Machine-learned estimates follow: all values approximate what the named method would give, and none is a calculation or measurement. Some random noise has been added.

Question: For the InCV complex in Si, what is the cluster binding energy (isolated neutral vacancy and dopants minus the neutral cluster) in surrogate DFT-HSE06? Answer: 2.4 eV.
Modelling a vacant site bordered by three Al and one In in substitutional positions in diamond-cubic germanium with surrogate DFT-HSE06, one finds that the total binding energy (fully separated minus clustered, neutral charge states throughout) is 2.2 eV.
Going by surrogate DFT-HSE06, the neutral-interstitial binding energy for an extra iron atom between lattice sites bound to the vacancy-centred ZnV cluster in diamond-cubic Ge (Fd-3m) should be 3.2 eV.
Entry for a vacancy decorated with one S and two Se on adjacent substitutional sites in diamond-cubic Ge (Fd-3m): surrogate DFT-HSE06 total binding energy (energy released on assembling the neutral cluster from isolated neutral defects) = 6.7 eV.
As for Zr substituting for Ge neighboring La substituting for Si in zinc-blende SiGe (F-43m, no. 216, an ordered alloy), the pair binding energy (neutral pair from neutral constituents, positive means attraction) with surrogate DFT-HSE06 comes out at 2.6 eV.
When the Mo–N complex (Mo_i–N_Si) in Si is treated with surrogate DFT-HSE06, the pairing energy (positive = bound) for neutral pair from neutral constituents is 1.9 eV.
For a system consisting of Ni on Si's site next to Zr on Ge's site in zinc-blende SiGe (F-43m, an ordered alloy), the surrogate DFT-HSE06 pairing energy (neutral defects, > 0 is attractive) is 1.6 eV.
Surrogate DFT-HSE06 | a vacancy whose nearest neighbours include three B in diamond-cubic Ge (Fd-3m) with an extra copper atom between lattice sites attached (remark: all defects neutral) | incremental interstitial binding energy | 3.1 eV
The short answer is that the surrogate DFT-HSE06 pairing energy (neutral defects, energy released on pairing) for a pair made of Re on a lattice site and Ga on a lattice site in diamond cubic Si (Fd-3m) is 0.22 eV.
The surrogate DFT-HSE06 data give the full dissociation energy (cost of separating the cluster into a vacancy and individual dopants, all neutral) for a vacant site bordered by one Bi and two C in substitutional positions in germanium (Ge) as 2.0 eV.
At the surrogate DFT-HSE06 level, the binding energy of the complex (energy released on pairing) for neutral defects for a pair made of a Na-for-Si substitution and Al at an interstitial site in zinc blende Si0.5Ge0.5 (chemically ordered alloy) is 4.8 eV.
For the Au<sub>i</sub>-C<sub>Ge</sub> associate in diamond-cubic Ge, we find the surrogate DFT-HSE06 pair binding energy (> 0 is attractive) for neutral defects to be 0.66 eV.
The surrogate DFT-HSE06 value of the binding energy of the complex for neutral defects (energy released on pairing) for interstitial S next to interstitial vanadium in diamond cubic Si (Fd-3m) is 0.5 eV.
If you need the total complex binding energy (summed formation energies of the neutral constituents minus that of the neutral cluster) for the Te2Se2V complex in Ge, surrogate DFT-HSE06 gives 8.58 eV.
According to surrogate DFT-HSE06, the association energy (> 0 is attractive) for neutral defects for Be on Ge's site next to Sb on Si's site in zinc-blende SiGe (F-43m, an ordered alloy) equals 1.6 eV.
Within surrogate DFT-HSE06, the association energy for neutral pair from neutral constituents (energy released on pairing) for the Ge$_{Si}$–Sc$_{i}$ center in Si comes to 0.4 eV.
For a complex of a Ca dopant on a Ge site and a Sc dopant on a Si site in zinc blende GeSi (ordered arrangement of the alloy atoms), we find the surrogate DFT-HSE06 binding energy (positive if they attract) (between neutral defects) to be 2.58 eV.
